Estimates, from a fitted model

# ML-estimated lattice constant a [nm]; ML-estimated thermal conductivity [W/(m K)]; ML-estimated Debye temperature [K]; ML-estimated volume per atom [Å^3]
LaSi₄Ru₄ (P4₂/n) = 0.825 7.7 420 15.96
NaIn₀.₉Sr₀.₁O₂ (R-3m) = 0.3508 4.34 450 12.47
Cs₂FeMn(CN)₆ (Fm-3m) = 0.975 1.93 280 18.01
Zn₃S₂Cl₂ (I2₁3) = 0.905 1.22 250 21.8
HfHg₂ (Fd-3m) = 0.651 14.3 180 20.5
KSrP (P-62m) = 0.804 1.60 260 30.9
GaCu (P4/nmm) = 0.3883 71 340 14.05
Ba₁₇La₁₆Zn₈Pt₄O₅₇ (I4/m) = 1.017 1.34 340 15.69
MgSiF₆ (R-3) = 0.5098 6.8 500 11.44
Zn0.365Ga0.453Se0.1S0.9 (F-43m) = 0.6133 4.04 320 20.7
Ag3S3SeCl (R3m) = 0.870 0.263 160 22.8
TiFeBi0.91Sm0.09PbO6 (P4mm) = 0.3844 1.78 320 12.91
Ca₀.₇₆Mg₀.₉₈₇Fe₀.₀₁Mn₀.₀₀₂C₂.₂₄₁O₆ (R-3) = 0.5228 5.2 580 10.49
CuTa₂Co₃O₉ (P3c1) = 0.5222 2.59 420 10.67
CrRuAs₂ (P-3m1) = 0.3720 8.6 330 15.11
YbMg₂Ge₂ (I4/mmm) = 0.4369 5.1 290 21.7
K₃H₅Ca (P4/mbm) = 0.671 3.46 340 19.87
MnGeAu (F-43m) = 0.5967 13.2 200 17.69
LiMnEuO₃ (P-6) = 0.6232 3.29 410 11.93
CsZnPdF₆ (Fd-3m) = 0.979 1.54 250 15.77
Ce₃Si₀.₃Ag₀.₈₁Sn₀.₇S₇ (P6₃) = 1.101 0.84 260 23.2
Mo₆CCl₁₈ (P-62c) = 1.020 1.48 200 23.5
Ce₆Ni₆As₁₇ (I-43m) = 0.874 1.85 290 19.33
Fe4Pd (Im-3m) = 0.4475 55 370 12.96